# Properties predicted by machine learning for materials that may not exist (not simulated directly)

trigonal FePO₃ in No. 162; ML-r²SCAN; m*_h,∥c 13.4 m0
AgBaSbCl6 in P312; ML-HSE06; estimated E_g (direct) 4.05 eV
Ni2Si on SiGe(110); ML-r2SCAN with HSE06 band edges (remark: this method failed a lab check); hole injection barrier 0.38 eV
orthorhombic Hg₂AgBS₄ in No. 31; ML-r2SCAN shifted to the HSE06 gap; birefringence at a wavelength of 589 nm 0.205
Cu3PdO5 in P21/c; ML-r²SCAN; estimated E_g (direct) 0.37 eV
Cd5As3O13 in P63/m; ML-r²SCAN; inverse volume compressibility 94 GPa
aluminum (111)–germanium dioxide (110) (rutile structure) interface; ML-r2SCAN+rVV10; metal–substrate distance 1.74 Å
monoclinic CaGe₄O₉ in No. 5, substitutional aluminum impurity at the germanium site (AlGe); ML-HSE06 (remark: further charges may be stable); trap depth E_c − E_t (0/-1) 3.91 eV